Calculated results with some random noise added

Calculations on the Si_Al-Zn_Al complex in α-Al2O3 with approximate HSE06 (remark: some electrons of Si_Al–Zn_Al(-4) may be the host's own; Si_Al–Zn_Al(-4) may not be converged; some electrons of Si_Al(-3) may be the host's own) yield a binding energy (positive if they attract) (Si_Al(-3) + Zn_Al(-1) → Si_Al–Zn_Al(-4)) of -0.44 eV.

With approximate HSE06, we obtain for one B atom in place of a host Si atom directly beside an empty Si lattice site in 4H-SiC [P63mc] (remark: B_Si–v_Si can rearrange into a lower defect; v_Si can rearrange into a lower defect) an energy gain upon B_Si(-1) + v_Si(-2) → B_Si–v_Si(-3) of -0.26 eV.

Calculations on substitutional Ti on the Hf site paired with a single Hf vacancy at nearest-neighbour distance in polar orthorhombic HfO2 with approximate HSE06 (remark: Ti_Hf–v_Hf(-4) may not be converged; Ti_Hf–v_Hf can rearrange into a lower defect; v_Hf(-4) may not be converged; v_Hf can rearrange into a lower defect) yield a complex binding energy, Ti_Hf(0) + v_Hf(-4) → Ti_Hf–v_Hf(-4) of 0.79 eV.